## orthorhombic Y2RhGa2 [Fmmm]
ML-DFT-r2SCAN results
free-carrier plasma frequency: 3.0 eV

## interface between nickel(111) and vanadium monoboride (101)
ML-r2SCAN+rVV10 results
remark: this method failed a lab check
work of separation: 4.6 J m-2

## cubic GdCu3Ga4O12 [Im-3]
ML-r2SCAN+U results
compression modulus: 221 GPa

## monoclinic InSnBiS6 [P21]
ML-DFT-HSE06 results
optical dielectric constant: 7.5

## amorphous La92Ba5Hf3 oxide
ML-r2SCAN with HSE06's shift results
remark: a learned potential made the glass; this method failed a lab check
predicted band gap energy by the Tauc method: 4.8 eV

## amorphous Si28Sb52Te20
an ML model of a learned potential results
mass density ρ_m: 5.2 g/cm3

## monoclinic Bi17As2 [C2/m]
ML-DFT-r2SCAN results
predicted band gap: 0.0 eV

## amorphous C-B-N (4 at.% B and 3 at.% N, balance C, 3.268 g/cm3)
ML-r2SCAN+rVV10 results
remark: a learned potential made the glass
formation energy: 0.6 eV/atom

## cubic NbPtGa [F-43m]
ML-DFT-PBEsol results
shear modulus: 74 GPa

## junction between InxGa1−xN (x = 0.25) and MgxZn1−xO (x = 0.125), coherently strained to (0001)-oriented Al0.0625Ga0.9375N
ML-HSE06 + spin-orbit coupling results
remark: this method failed a lab check
CBO (second layer relative to the first layer): 0.5 eV

## interface between copper(111) and beryllium oxide (11−20)
ML-r2SCAN+rVV10 results
remark: this method failed a lab check
work of separation: 0.6 J m-2

## orthorhombic RbO(001) on cubic germanium(110), coincidence cell 3
ML-r2SCAN+rVV10 with HSE06 band edges results
VBO (film relative to the substrate): -0.8 eV

## interface between rhodium(111) and sodium chloride (110)
ML-r2SCAN+rVV10 with HSE06 band edges results
Schottky barrier Φ_n: 2.8 eV

## orthorhombic Fe8Ge2B3 [Pmmn], Ge and B on each other's sites, charge: 0
ML-DFT-r2SCAN results
E_f (close antisite pair): 1.8 eV

## Al host with Zn solute at T = 500 K
ML-DFT-r2SCAN results
segregation free energy at grain boundaries (ΔF_seg): -0.2 eV

## trigonal MgTl2Ga2Bi4Te11 [P-3m1]
ML-DFT-r2SCAN results
effective mass of holes: 0.5 m₀

## monoclinic K2GaPaTe4 [P21/c]
ML-r2SCAN+rVV10 results
formation energy from the elements: -1.0 eV/atom

## tetragonal Sr4ZnSi4Ge [P4/nmm]
ML-DFT-r2SCAN results
plasma energy ħω_p (r2SCAN): 2.6 eV

## tetragonal lanthanum oxyfluoride (100)/cubic strontium titanate (110)
ML-r2SCAN+rVV10 results
remark: this method failed a lab check
work of separation: 1.1 J m-2

## monoclinic zinc diarsenide (010)/tetragonal InGaSb2(100) [zincblende (110)]
ML-r2SCAN+rVV10 results
remark: this method failed a lab check
work of separation: 0.6 J m-2

## trigonal Bi3Al3Pd2Se13 [P312]
ML-HSE06+D3 results
predicted band gap: 0.8 eV

## tetragonal MnSi3Mo12Pt3Au4(110) [P4/mmm]
ML-DFT-r2SCAN results
E_vac − E_F: 4.7 eV

## vanadium(100)–monolayer α-In2Se3 (octahedral indium down) interface
ML-r2SCAN+rVV10 results
unrelaxed work of separation W_sep: 6.5 J m-2

## amorphous silicon yttrium magnesium oxide (Si0.46Y0.31Mg0.23O1.615)
ML-DFT-r2SCAN results
remark: a learned potential made the glass
predicted bandgap with tail states: 4.5 eV